# Output of a DFT surrogate for possibly hypothetical materials (not calculations)

According to ML-r2SCAN+rVV10 with HSE06 band edges, the Mg_Zn defect in MgTe₅Zn₄ (I-4m2, no. 119) (at the allowed chemical potentials that minimize its formation energy) (remark: further charges may be stable) has a formation energy with Fermi level in mid gap of 0.0 eV.

At the ML-r²SCAN level, Si₀.₅₉Zr₀.₃₃P₀.₀₈O₀.₇₉₆N₀.₈₂₉ glass (remark: a learned potential made the glass) shows a static dielectric constant of 12.

According to ML-r2SCAN with HSE06 band edges, a Na/AlGaN₂(0001) Schottky contact (remark: this method failed a lab check) has an electron barrier of 0.8 eV.

According to ML-r²SCAN, an AcBiInSb(11-2) slab (P2₁/m, no. 11) has a work function of 3.8 eV.

At the ML model of the study of adsorption in HSE06+D4 (starting from r2SCAN's structures) level, an AgAlAuMn(100) slab (F-43m, no. 216) shows an adsorption energy of H by HSE06+D4 of -0.3 eV.

At the ML-r²SCAN level, Mg₄Pd₂Y (P4₂/mnm, no. 136) shows a bulk modulus of 67 GPa.

According to ML-r²SCAN, Ag2Sr2In (I4/mmm) has an estimated band gap of 0.0 eV.

At the ML-r2SCAN+rVV10 with HSE06 band edges level, Fm-3m Ar(100) on I4/mmm Bi2O2Se(112) shows a valence offset (film less substrate) of -5.7 eV.

According to ML-r2SCAN+rVV10, (B₂O₃)₀.₆(TiO₂)₀.₄ glass (remark: a learned potential made the glass) has a density of 2.4 g/cm³.

At the ML model of a learned potential level, Al₀.₅₅Ge₀.₄₅O₁.₂₃₃N₀.₃₂₈ glass shows a density of 3.5 g/cm³.

At the ML-r2SCAN with HSE06 band edges level, the Cuᵢ defect in CdCu₃O₄ (P-43m, no. 215) (at the allowed chemical potentials that minimize its formation energy) (remark: further charges may be stable) shows a formation energy with Fermi level in mid gap of 1.6 eV.

According to ML-r²SCAN, the Ti₃Tc/a-Al₂O₃ interface (remark: a learned potential made the glass) has a unrelaxed work of separation of 3.6 J/m².

According to ML-r²SCAN, the (100) surface plane of germanium(IV) sulfide (GeS₂) (Pnnm, no. 58) (from the bulk band edges) has an ionization energy of 6.5 eV.

At the ML-r2SCAN+rVV10 level, an AgMg₂S₄Y(110) slab (Pmn2₁, no. 31) shows an ionization energy of 6.2 eV.

According to ML-r2SCAN with HSE06's shift, (La₂O₃)₀.₃₉₉(ZrO₂)₀.₅₀₃(SiO₂)₀.₀₉₈ glass (remark: a learned potential made the glass; this method failed a lab check) has an estimated Tauc gap of 5.3 eV.

At the ML-r2SCAN+rVV10 level, rhombohedral Ba₃As₂O₈(01-12) with a trigonal Si₃N₄(10-10) overlayer (remark: this method failed a lab check) shows a work of separation of 2.1 J/m².

According to ML-r2SCAN+rVV10 with HSE06 band edges, an orthorhombic CsS(010)/tetragonal PbTiO₃(210) heterostructure has a valence offset (film less substrate) of 1.0 eV.

According to an ML model of a dielectric-dependent hybrid with spin–orbit coupling, PbTiO3/LaAl0.5Lu0.5O3 on LaSc0.25In0.75O3(001) (remark: this method failed a lab check) has a hole barrier from the first layer into the second of 0.8 eV.

According to ML-r2SCAN+rVV10, (Y₂O₃)₀.₄₂₁(Al₂O₃)₀.₂₃₁(HfO₂)₀.₃₄₇ glass (remark: a learned potential made the glass) has a Young's modulus of 127 GPa.

At the ML-r²SCAN level, AsNb₃O₂₄P₃Ta₃ (P-1, no. 2) (T = 300 K) shows an isotopically pure lattice thermal conductivity of 2.3 W/(m K).

According to ML-r²SCAN, W and Ta on each other's sites in Ta5W (P4/mmm) (charge: 0) has an energy to exchange two nearby atoms of -0.1 eV.

At the ML-r2SCAN+rVV10 level, Ba₄ClH₃STe₃Tl₄ (P-1, no. 2) shows a hole mass of 0.7 m_e.

At the ML-r2SCAN+rVV10 level, cubic Ag(100) with a cubic Cu₂O(110) overlayer, fit 2 (remark: this method failed a lab check) shows a work of separation of 1.7 J/m².

According to ML-r2SCAN+rVV10 with HSE06 band edges, ML α-In₂Se₃ (octahedral In down) contacted by V(110) (remark: this method failed a lab check) has an electron barrier of 0.4 eV.